Estimated by a model fitted to DFT

1. aluminum nitride, Ti incorporated on the Al sublattice complexed with W incorporated on the Al sublattice: surrogate HSE06 (remark: shallow levels aren't counted) acceptor ionization energy (-/0) 4.68 eV
2. alpha-quartz SiO2 in P3221, C on O's site next to Si on O's site: estimated HSE06 (remark: shallow levels aren't counted) acceptor ionization energy (-/0) 5.33 eV
3. rhombohedral lanthanum aluminate in R-3c, Ca incorporated on the La sublattice complexed with In incorporated on the Al sublattice: surrogate HSE06 (remark: shallow levels aren't counted) E(-/+) - E_VBM 0.37 eV
4. 2H-tungsten diselenide in P63/mmc, Zn incorporated on the W sublattice complexed with the Cu interstitial: estimated HSE06 (remark: shallow levels aren't counted) acceptor ionization energy (-/0) 0.29 eV
5. MgO in Fm-3m, Zn on Mg's site next to interstitial Co: surrogate HSE06 (remark: shallow levels aren't counted) E(2-/-) - E_VBM 6.49 eV
6. hexagonal lanthanum oxide, C incorporated on the O sublattice complexed with Ti incorporated on the La sublattice: estimated HSE06 (remark: shallow levels aren't counted) acceptor ionization energy (-/0) 3.29 eV
7. indium phosphide, Sc incorporated on the In sublattice complexed with the Mn interstitial: surrogate HSE06 (remark: shallow levels aren't counted) E(+/2+) - E_VBM 0.49 eV
8. wurtzite beryllium oxide, Mo incorporated on the Be sublattice complexed with Zr incorporated on the Be sublattice: ML-HSE06 (remark: shallow levels aren't counted) E(2-/-) - E_VBM 8.16 eV
9. disilicon dinitride oxide in Cmc21, Ca incorporated on the Si sublattice complexed with the C interstitial: ML-estimated HSE06 (remark: shallow levels aren't counted) E(+/2+) - E_VBM 0.32 eV
10. m-zirconia, Sn incorporated on the Zr sublattice complexed with Te incorporated on the O sublattice: estimated HSE06 (remark: shallow levels aren't counted) E(2+/4+) - E_VBM 1.17 eV
11. zinc oxide, Si incorporated on the Zn sublattice complexed with the Be interstitial: estimated HSE06 (remark: shallow levels aren't counted) E(2+/4+) - E_VBM 2.02 eV
12. cubic yttrium oxide, Ge incorporated on the Y sublattice complexed with P incorporated on the Y sublattice: ML-predicted HSE06 (remark: shallow levels aren't counted) E(4-/3-) - E_VBM 5.58 eV
13. monoclinic hafnium oxide in P21/c, W incorporated on the Hf sublattice complexed with the Cu interstitial: ML-predicted HSE06 (remark: shallow levels aren't counted) E(3+/4+) - E_VBM 1.73 eV
14. IGZO in P2/m, Ge incorporated on the In sublattice complexed with a vacancy on the O sublattice, ordered mixed crystal: ML-estimated HSE06 (remark: shallow levels aren't counted) E(+/3+) - E_VBM 2.32 eV
15. h-boron nitride, C incorporated on the B sublattice complexed with Zr incorporated on the B sublattice: estimated HSE06 (remark: shallow levels aren't counted) acceptor ionization energy (-/0) 4.55 eV
16. anatase titanium dioxide, C incorporated on the O sublattice complexed with the H interstitial: ML-HSE06 (remark: shallow levels aren't counted) E(+/3+) - E_VBM 3.01 eV
17. silicon, Li interstitial complexed with the Mn interstitial: ML-HSE06 (remark: shallow levels aren't counted) E(+/2+) - E_VBM 0.62 eV
18. 4H-silicon carbide, O incorporated on the Si sublattice complexed with Ta incorporated on the C sublattice: ML-estimated HSE06 (remark: shallow levels aren't counted) E(0/+) - E_VBM 2.07 eV
19. 2H-tungsten disulfide in P63/mmc, La incorporated on the W sublattice complexed with Te incorporated on the S sublattice: ML-predicted HSE06 (remark: shallow levels aren't counted) acceptor ionization energy (-/0) 0.49 eV
20. molybdenite (molybdenum disulfide) in P63/mmc, C interstitial complexed with the Fe interstitial: ML-estimated HSE06 (remark: shallow levels aren't counted) E(+/2+) - E_VBM 0.15 eV
21. bixbyite indium oxide in Ia-3, Se incorporated on the O sublattice complexed with Y incorporated on the In sublattice: ML-estimated HSE06 (remark: shallow levels aren't counted) E(4+/6+) - E_VBM 0.49 eV
22. zircon (ZrSiO4), antisite O on the Si sublattice complexed with the Na interstitial: ML-HSE06 (remark: shallow levels aren't counted) E(4-/3-) - E_VBM 6.27 eV
23. C in Fd-3m, La on C's site next to Sc on C's site: ML-HSE06 (remark: shallow levels aren't counted) acceptor ionization energy (-/0) 3.93 eV
24. gallium nitride, C incorporated on the N sublattice complexed with Ca incorporated on the Ga sublattice: ML-predicted HSE06 (remark: shallow levels aren't counted) E(2+/4+) - E_VBM 0.62 eV